# Approximate values from a learned model (not simulated directly)

Within ML-hybrid DFT (HSE06), tungsten incorporated on the indium sublattice in In3ScSe10Ti2 (P2_1, #4) (remark: further charges may be stable) is found to have a transition level above valence band (+1/0) of 0.87 eV.

Within ML-DFT (r2SCAN), a neutral nitrogen vacancy in AlB4N2Ti3 (P6_3/mmc, #194) (N-rich chemical potentials) is found to have a formation energy of 3.38 eV.

Within ML-DFT (r2SCAN), the interface between Cr3Zr and a-Al2O3 (remark: a learned potential made the glass) is found to have a unrelaxed work of separation of 2.98 J/m².

Hafnium incorporated on the indium sublattice in zinc-blende InN was studied in ML-hybrid DFT (HSE06) (remark: further charges may be stable), where its transition level above valence band (+1/0) equals 0.50 eV.